amorphous 77.3HfO2–22.7In2O3 (mol%)
functional: ML-DFT-r2SCAN
remark: a learned potential made the glass
static relative permittivity: 18.2

crystalline LuAlN2/a-HfO2 interface, with 2 O/nm² at the interface
functional: ML-DFT-r2SCAN
remark: a learned potential made the glass; this method failed a lab check
effective gate work function φ_m,eff: 3.86 eV